A fitted model's guesses (not first-principles results).

[ML-DFT-r2SCAN] Sc₂Pd₂Rh [P4/mbm]: imaginary part of the interband dielectric function at 1 eV = 35.7
[ML-DFT-r2SCAN] Sc₆PTe₃S₂ [P-31m]: imaginary part of the interband dielectric function at 1 eV = 14.4
[ML-DFT-r2SCAN] LaMgPdAg [F-43m]: imaginary part of the interband dielectric function at 1 eV = 26.8
[ML-DFT-r2SCAN] ZrNiRh₂ [P4/mmm]: imaginary part of the interband dielectric function at 1 eV = 36.0
[ML-DFT-r2SCAN] AgNiGe4 [P4/mmm]: imaginary part of the interband dielectric function at 1 eV = 43.6
[ML-DFT-r2SCAN] Se₂Al₅ [P4/mbm]: imaginary part of the interband dielectric function at 1 eV = 35.4
[ML-DFT-r2SCAN] Zr3Al4Ga4 [Immm]: imaginary part of the interband dielectric function at 1 eV = 37.7
[ML-r2SCAN+rVV10] Ba₂CaRh₃Sb₄ [P-4m2]: imaginary part of the interband dielectric function at 1 eV = 20.0